Neural-network predictions for materials that may not exist (not first-principles results).

ML-HSE06 gives interstitial carbon (Cᵢ) in Ga₄C₃ [Im3̄] (remark: further charges may be stable) a (1+/0) thermodynamic transition level above the valence band edge of 0.7 eV.

ML-r²SCAN predicts that the Ni₃Pt₂ (112̄0) surface [R3̄m] has a vacuum work function of 4.9 eV.

ML-r²SCAN gives Zr₆SbSi [Pm3̄] a ΔH_f of -0.5 eV/atom.

ML-r2SCAN+rVV10 predicts that YTi₃Se₆S₂ [P3̄m1] has a modulus of rigidity (G) of 19 GPa.

ML-r2SCAN with hybrid band edges gives Ca₀.₈Ba₀.₂O₁.₁₁Zn₀.₁₂ on a GaN substrate (remark: a learned potential made the glass; this method failed a lab check) a ΔE_c (Ca₀.₈Ba₀.₂O₁.₁₁Zn₀.₁₂ relative to GaN) of 0.9 eV.

ML-r2SCAN+U predicts that Ca₂NiSbO₆ [P1̄] has an electron band mass of 2.1 m_e.

ML-PBEsol gives the LaMn₂Si₂ (1 0 1) surface [I4/mmm] a vacuum work function of 3.8 eV.

ML-r²SCAN predicts that Y₃Pd₂ZnIn₃ [P6̄2m] has a ΔH_f of -0.8 eV/atom.